Compound	Space group	Theory	Remark	Result
NaTl3Mo2O8	P-3m1	ML-r2SCAN meta-GGA	-	modulus of rigidity 12 GPa
K2Tl2PtO6	C2/m	ML-HSE06 hybrid DFT	-	electronic dielectric constant 4.4
crystalline Cr3Al on top of HfSiO4	-	ML-r2SCAN meta-GGA	a learned potential made the glass; this method failed a lab check	effective metal work function 4.2 eV
Dy7MgIn2Se6	P42/mmc	ML-r²SCAN+rVV10	-	enthalpy of formation -1.6 eV/atom
LiScCoSb(110)	F-43m	ML-r2SCAN meta-GGA	-	surface energy per unit area 1.2 J/m^2
Ca3HoPd4	Im-3m	ML-r2SCAN meta-GGA	-	enthalpy of formation -0.7 eV/atom
K2UO4	Pbam	ML-r2SCAN meta-GGA	-	static k value 10
RbCaBiCl6	P-31c	ML-r²SCAN+rVV10	-	enthalpy of formation -2.0 eV/atom